In place of calculations or measurements, all entries below give a machine-learned model's estimate of what the named method would yield. Some random noise has been added.

Applied to C (Fd-3m) containing a single vacancy and the Se_C substitutional defect as nearest neighbours, estimated HSE06 gives the pair binding energy (energy of the isolated neutral defects minus that of the neutral pair) as about 10.4 eV.
The predicted binding energy (energy released when two neutral defects form a neutral pair) for the nearest-neighbour pair of one P atom in place of a host Zn atom and a single Ge atom replacing Zn in zinc-blende ZnTe, using estimated HSE06, is 0.7 eV.
Using estimated HSE06, we find that the pair binding strength (energy by which the neutral pair lies below its separate neutral constituents) for the 1NN complex of Na substituting for Ga with a single O vacancy in InGaZnO4 (P2/m) is 4.09 eV.
If estimated HSE06 is used for substitutional Mg on the B site in the first coordination shell of Cu at an interstitial site in BN (P63/mmc), the resulting pair binding energy (energy of the isolated neutral defects minus that of the neutral pair) is 6.18 eV.
With exchange and correlation described by estimated HSE06, the neutral-pair binding energy (positive when the pair is more stable than its separate neutral parts) for a complex of an interstitial H atom and substitutional vanadium on the B site at nearest-neighbour separation in BN (P63/mmc) is 2.7 eV.
